Estimates for ideal, clean interfaces

{"formula": "Fm-3m Cu(110) on Pnma SrV2O6(001)", "xc": "ML-r2SCAN+rVV10", "remark": "this method failed a lab check: work of separation", "work of separation (WoS) [J m-2]": 0.99}
{"formula": "fcc Rh (111)/fcc Pt (111)", "xc": "ML-r2SCAN+rVV10", "work of separation (WoS) [J m-2]": 4.29}